Values estimated by a neural network for materials that may not exist (not first-principles results):

[ML-DFT (r2SCAN)] LiNdO2 (P21/c): electronic dielectric permittivity ε_el (r2SCAN meta-GGA) = 4.10
[ML-DFT (r2SCAN)] trigonal Ca3CdNb2O9 (P-3m1, no. 164): ion-clamped dielectric constant = 4.48
[ML-HSE06, on the structure from r2SCAN+U] NiSbO(PO4) (P212121): ion-clamped dielectric constant = 3.53
[ML-hybrid DFT (HSE06)] triclinic Al3(SO4)2(OH)5·2H2O (P1, no. 1): ion-clamped dielectric constant = 2.40
[ML-hybrid DFT (HSE06)] CaSn2(OH)6 (R-3): ion-clamped dielectric constant = 3.18
[ML-HSE06, on the structure from r2SCAN] triclinic Li3U7TiMn8O32 (P1, no. 1): ion-clamped dielectric constant = 4.70
[ML-hybrid DFT (HSE06)] rhombohedral Cs4Bi2MnF12 (R-3m, no. 166): ion-clamped dielectric constant = 2.39
[ML-hybrid DFT (HSE06)] monoclinic Nd2Mn2O7 (P21, no. 4): ion-clamped dielectric constant = 6.12
[ML-DFT (r2SCAN)] NaCaF3 (Pnma): ion-clamped dielectric constant = 1.96
[ML-r2SCAN0] monoclinic Sc2Ge3O8 (C2/m, no. 12): ion-clamped dielectric constant = 3.75
[ML-HSE06, on the structure from r2SCAN+U] monoclinic Sm2Y2Cu2TiO10 (P21/c, no. 14): ion-clamped dielectric constant = 4.65
[ML-r2SCANh] monoclinic SrTiO3 (P21, no. 4): ion-clamped dielectric constant = 4.69